Estimated by a model fitted to DFT

We ran surrogate r2SCAN+rVV10 on Fd-3m PrMg2(110) on I-42d CuGaS2(110) (remark: this method failed a lab check: work of separation) and found that its ideal work of separation (W_sep) is 1.96 J m-2.

When I4/mcm V5Si3(100) on Fm-3m CaO(100) is calculated with surrogate r2SCAN+rVV10 (remark: this method failed a lab check: work of separation), the ideal work of separation (W_sep) is 2.53 J m-2.

We ran surrogate r2SCAN+rVV10 on a film of trigonal Rb2PtC2(11-20) on orthorhombic NaAlF4(010) and found that its ideal work of separation (W_sep) is 0.43 J m-2.

When a film of cubic YMg(100) on CaFe2O4-type SrIn2O4(001) is calculated with surrogate r2SCAN+rVV10 (remark: this method failed a lab check: work of separation), the ideal work of separation (W_sep) is 2.61 J m-2.

We ran surrogate r2SCAN+rVV10 on a film of tetragonal BaZrN2(001) on tetragonal NaMgAs(001) and found that its ideal work of separation (W_sep) is 1.16 J m-2.

When a film of C15 ScNi2(111) on cubic TiIr3(111) is calculated with surrogate r2SCAN+rVV10, the ideal work of separation (W_sep) is 4.89 J m-2.

We ran surrogate r2SCAN+rVV10 on Pm-3m VRh3(100) on P-4m2 Si3Ge(110) [diamond structure (100)] (remark: this method failed a lab check: work of separation) and found that its ideal work of separation (W_sep) is 4.6 J m-2.

We ran surrogate r2SCAN+rVV10 on Pt(001) on TiC(110) (rock salt structure) (remark: this method has passed no lab check, and failed one on pairs that react) and found that its separation work is 4.94 J m-2.

When a film of α-Ga(100) on hexagonal SrAg5(10-10) is calculated with surrogate r2SCAN+rVV10, the ideal work of separation (W_sep) is 1.66 J m-2.

When NiAl(110) on AlPO4(10−12) (berlinite structure) is calculated with surrogate r2SCAN+rVV10 (remark: this method failed a lab check: a work of adhesion's change between two substrates), the separation work is 0.73 J m-2.

We ran surrogate r2SCAN+rVV10 on a film of hexagonal Ti(10-10) on trigonal TiS2(0001) (remark: this method failed a lab check: work of separation) and found that its ideal work of separation (W_sep) is 3.28 J m-2.

When a film of hexagonal V2AlC(0001) on tetragonal Dy2O2Te(103) is calculated with surrogate r2SCAN+rVV10 (remark: this method failed a lab check: work of separation), the ideal work of separation (W_sep) is 2.29 J m-2.

We ran surrogate r2SCAN+rVV10 on a film of cubic ThN(111) on TiSi2(010) (Cmcm) and found that its ideal work of separation (W_sep) is 3.35 J m-2.

When Fm-3m CoSi2(110) on Pm-3m TbMg(100) is calculated with surrogate r2SCAN+rVV10, the ideal work of separation (W_sep) is 3.4 J m-2.

We ran surrogate r2SCAN+rVV10 on Be(0001) on Ni2B(112) (CuAl2 structure) (remark: this method has passed no lab check, and failed one on pairs that react) and found that its separation work is 3.92 J m-2.

We ran surrogate r2SCAN+rVV10 on a film of tetragonal Mo2B(101) on InSe(0001) (P-6m2) (remark: this method failed a lab check: work of separation) and found that its ideal work of separation (W_sep) is 1.59 J m-2.

When a film of hexagonal Be(0001) on β-Ta2N(11-2-1) is calculated with surrogate r2SCAN+rVV10, the ideal work of separation (W_sep) is 3.79 J m-2.

We ran surrogate r2SCAN+rVV10 on a film of CaCu5-type YCo5(10-10) on monoclinic Hf2Te(001) and found that its ideal work of separation (W_sep) is 2.63 J m-2.

We ran surrogate r2SCAN+rVV10 on Fd-3m LiZn(110) on Imma Zn2SnO4(010) [spinel (110)] (remark: this method failed a lab check: work of separation) and found that its ideal work of separation (W_sep) is 2.95 J m-2.

When Bi(0001)/α-MoB-type WB(112) is calculated with surrogate r2SCAN+rVV10 (remark: this method has passed no lab check, and failed one on pairs that react), the separation work is 1.02 J m-2.

When a film of bcc W(100) on antifluorite Ir2P(100) is calculated with surrogate r2SCAN+rVV10, the ideal work of separation (W_sep) is 6.42 J m-2.

We ran surrogate r2SCAN+rVV10 on a film of bcc Nb(111) on hexagonal LiO(10-10) (remark: this method failed a lab check: work of separation) and found that its ideal work of separation (W_sep) is 5.47 J m-2.

We ran surrogate r2SCAN+rVV10 on Fm-3m HoAs(100) on Pnnm PtGe2(110) and found that its ideal work of separation (W_sep) is 1.26 J m-2.

We ran surrogate r2SCAN+rVV10 on a film of orthorhombic AlGaN2(010) [wurtzite (10-10)] on tetragonal ScVO4(100) and found that its ideal work of separation (W_sep) is 0.75 J m-2.

We ran surrogate r2SCAN+rVV10 on Pm-3m TiRu(100) on Im-3m Ir3Ge7(100) and found that its ideal work of separation (W_sep) is 4.09 J m-2.

When a film of Heusler Co2MnSn(111) on cubic TiC(100) is calculated with surrogate r2SCAN+rVV10, the ideal work of separation (W_sep) is 3.53 J m-2.

When Bi(0001)/B-terminated aluminium diboride-type MgB2(0001) is calculated with surrogate r2SCAN+rVV10 (remark: this method has passed no lab check, and failed one on pairs that react), the separation work is 1.38 J m-2.

When a film of orthorhombic AuSn4(001) on trigonal GeO2(10-10) is calculated with surrogate r2SCAN+rVV10 (remark: this method failed a lab check: work of separation), the ideal work of separation (W_sep) is 1.72 J m-2.

When a film of rhombohedral CaCO3(10-11) on monoclinic NiPS3(001) is calculated with surrogate r2SCAN+rVV10, the ideal work of separation (W_sep) is 0.34 J m-2.

When a film of hexagonal WN(10-10) on fluorite CaF2(111) is calculated with surrogate r2SCAN+rVV10 (remark: this method failed a lab check: work of separation), the ideal work of separation (W_sep) is 0.41 J m-2.

We ran surrogate r2SCAN+rVV10 on a film of cubic KMgF3(100) on rhombohedral NaLuS2(10-14) and found that its ideal work of separation (W_sep) is 0.84 J m-2.

When a film of hexagonal Ru(0001) on cubic ScAs(100) is calculated with surrogate r2SCAN+rVV10, the ideal work of separation (W_sep) is 2.72 J m-2.